These calculated values have been blurred a little, so none is exact

| Compound | Symmetry | System | Method | Remark | Result |
|---|---|---|---|---|---|
| wurtzite BeO | P63mc | vacancy of Be next to a vacancy of Be | approximate HSE06 | v_Be–v_Be can rearrange into a lower defect | association energy (neutral pair from neutral constituents, positive if bound) 0.84 eV |
| baddeleyite-type HfO<sub>2</sub> | - | indium–fluorine defect pair (In<sub>Hf</sub>–F<sub>i</sub>) | approximate HSE06 | In_Hf–F_i can rearrange into a lower defect; F_i can rearrange into a lower defect | association energy (E<sub>F</sub> = E<sub>v</sub> + E<sub>g</sub>/2, positive if bound) -0.26 eV |
| monoclinic ZrO<sub>2</sub> | P2<sub>1</sub>/c | niobium–oxygen defect pair (Nb<sub>Zr</sub>–O<sub>i</sub>) | approximate HSE06 | Nb_Zr–O_i(-3) is lower with its parts further apart; the host may rearrange around Nb_Zr–O_i(-3) | association energy (Nb<sub>Zr</sub>[-] + O<sub>i</sub>[2-] → (Nb<sub>Zr</sub>-O<sub>i</sub>)[3-], positive if bound) -0.39 eV |
| GaAs | - | silicon–silicon defect pair (SiGa–SiGa) | approximate HSE06 | - | association energy (neutral pair from neutral constituents, positive if bound) -0.15 eV |
| cuprite Cu<sub>2</sub>O | - | magnesium–magnesium defect pair (MgCu–MgCu) | approximate HSE06 | the host may rearrange around Mg_Cu–Mg_Cu(0) | association energy (neutral pair from neutral constituents, positive if bound) 1.65 eV |
| GaN | - | germanium–lithium defect pair (GeGa–LiGa) | approximate HSE06 | - | association energy (Ge<sub>Ga</sub>[+] + Li<sub>Ga</sub>[0] → (Ge<sub>Ga</sub>-Li<sub>Ga</sub>)[+], positive if bound) 0.08 eV |
| ceria (CeO<sub>2</sub>) | Fm-3m | scandium–vacancy defect pair (ScCe–VO) | approximate HSE06 | a lower state of Sc_Ce–v_O(0) may be missing; a lower state of v_O(+1) may be missing | association energy (Sc<sub>Ce</sub>[-] + V<sub>O</sub>[+] → (Sc<sub>Ce</sub>-V<sub>O</sub>)[0], positive if bound) 0.89 eV |
| CdTe | - | vacancy–vacancy defect pair (VCd–VCd) | approximate HSE06 | v_Cd–v_Cd(0) can rearrange into a lower defect; the host may rearrange around v_Cd–v_Cd(0); v_Cd–v_Cd can rearrange into a lower defect | association energy (E<sub>F</sub> = E<sub>v</sub> + E<sub>g</sub>/2, positive if bound) 0.01 eV |
| α-Al2O3 | R-3c | Y on Al's site next to a vacancy of O | approximate HSE06 | - | association energy (Y<sub>Al</sub>[0] + V<sub>O</sub>[+] → (Y<sub>Al</sub>-V<sub>O</sub>)[+], positive if bound) 0.62 eV |
| monoclinic Ga<sub>2</sub>O<sub>3</sub> | - | sulfur–titanium defect pair (SO–TiGa) | approximate HSE06 | S_O–Ti_Ga(+5) may not be converged; S_O(+4) may not be converged; the host may rearrange around S_O(+4) | association energy (Fermi level at the host's own trapped hole's level, positive if bound) -1.44 eV |
| rhombohedral LaAlO3 | R-3c | F on O's site next to Si on Al's site | approximate HSE06 | - | association energy (n-type limit, E<sub>F</sub> = E<sub>c</sub>, positive if bound) -0.22 eV |
| h-BN | P6<sub>3</sub>/mmc | nitrogen–silicon defect pair (NB–SiB) | approximate HSE06 | - | association energy (N<sub>B</sub>[0] + Si<sub>B</sub>[+] → (N<sub>B</sub>-Si<sub>B</sub>)[+], positive if bound) 0.38 eV |